Rough figures, taken from calculations and perturbed at random.

Question: For the complex formed by an O-on-N antisite and an O-on-N antisite in sinoite (N$_{2}$OSi$_{2}$) (remark: the host may rearrange around O_N–O_N(0); the host may rearrange around O_N–O_N(-1)), what is the transition level below conduction band (0/-1) in approximate HSE06 hybrid DFT? Answer: about 1.50 eV.
Within approximate r2SCAN meta-GGA, the upper bound on the migration barrier (in all three dimensions) for vacancy-assisted diffusion of substitutional Li on Zn sites in OZn (q = -3) (remark: The guest and the vacancy have formal charges of one sign, so they may repel, and be kept together only by the definition) comes to 1.06 eV.
For Fm-3m KI(110) on F-43m InP(110), the work of separation at the approximate r2SCAN+rVV10 level of theory is 0.15 J/m².
In the approximate r2SCAN+rVV10 description of 1L GaS supported on PtTe, the unrelaxed work of separation is about 0.2 J/m².
We consider interstitial Ti (Ti$_\text{i}$) diffusion in orthorhombic HfO$_{2}$ (Pca2$_{1}$, no. 29, polar orthorhombic, q = +4), for which the approximate HSE06 hybrid DFT migration barrier (along [0 0 1]) is 2.88 eV.
For reference, the approximate r2SCAN (VASP, relaxed) segregation energy from the bulk for Sb for Si in plane 3 (site 1, with 2 Ge and 2 Si as neighbours) at a contact of amorphous Ti0.50(Si,Ge)0.50 on Si0.5Ge0.5, sample 16 is -1.1 eV.
For β-Ga$_{2}$O$_{3}$(100) covered by VSb$_{2}$ (remark: this method failed its lab check), we find the approximate r2SCAN with HSE06 band edges electron barrier to be about 1.12 eV.
The entry for vacancy-assisted diffusion of substitutional Zn on La sites in trigonal La$_{2}$O$_{3}$ (P$\bar{3}$m1, no. 164, hexagonal, q = -4) (remark: The guest and the vacancy have formal charges of one sign, so they may repel, and be kept together only by the definition) records the approximate r2SCAN meta-GGA upper bound on the migration barrier (in all three dimensions) as about 1.2 eV.
According to approximate HSE06 hybrid DFT, the binding energy (positive if they attract) (Sn_Ga(+1) + W_In(+1) → Sn_Ga–W_In(+2)) for the complex formed by Sn at the Ga position and W at the In position in monoclinic GaInO$_{4}$Zn (P2/m, no. 10, ordered alloy) (remark: Sn_Ga–W_In(+2) can rearrange into a lower defect) equals -0.45 eV.
Approximate HSE06 hybrid DFT predicts the segregation energy (from the interior of In0.5Al0.5As) for Mn substituting for Al or In at the In$_{0.5}$Al$_{0.5}$As/InP(001) interface (incorporated dose: 1.43x10^14 at/cm2) to be about -0.01 eV.
